Machine-learning estimates, not calculations

formula	functional	remark	ideal work of separation [J/m2]
SrMg (110)/Lu2WO6 (001)	ML-r2SCAN+rVV10	this method failed a lab check: work of separation	1.67
Cs (100)/AlInAs2 (112) [zincblende (110)]	ML-r2SCAN+rVV10	this method failed a lab check: work of separation	0.85
P63/mmc TaS2(0001) on Fm-3m MgO(100)	ML-r2SCAN+rVV10	this method failed a lab check: work of separation	0.68
ScPt3 (100)/tetragonal BaTiO3 (100)	ML-r2SCAN+rVV10	this method failed a lab check: work of separation	2.52
Re (10-11)/CrB (111)	ML-r2SCAN+rVV10	-	5.56
Fm-3m Mg2Si(110) on F-43m AlSb(110)	ML-r2SCAN+rVV10	-	1.67
TiSe (10-10)/LaMg3 (110)	ML-r2SCAN+rVV10	-	1.38
Sr (0001)/t-ZrO2 (100)	ML-r2SCAN+rVV10	this method failed a lab check: work of separation	1.3